Surrogate-model predictions

α-Al2O3, Be_Al-Na_i complex
functional: ML-HSE06
remark: shallow levels aren't counted
+1/0 thermodynamic level (from VBM): 0.77 eV

m-HfO2, P on O's site next to Ta on Hf's site
functional: ML-HSE06
remark: shallow levels aren't counted
energy of the +8/+6 transition above the valence band top: 0.98 eV